{"formula": "AlTi4N3(0001) contact to MgB9N(0001)", "xc": "ML-r²SCAN+rVV10 with HSE06 band edges", "remark": "this method failed a lab check", "electron barrier height [eV]": 0.82}
{"formula": "CaSc4Au5", "sg": "P4/mmm", "xc": "ML-r2SCAN", "compression modulus [GPa]": 97}
{"formula": "cubic SnCr4CuTe8", "sg": "F-43m", "xc": "ML-r2SCAN", "compression modulus [GPa]": 55}
{"formula": "4H-SiC with an a-Sn0.8Pr0.2O1.9 overlayer", "xc": "ML-r²SCAN with hybrid band edges", "remark": "a learned potential made the glass; this method failed a lab check; 4f levels left out", "Ec(Sn0.8Pr0.2O1.9) - Ec(4H-SiC) [eV]": -1.67}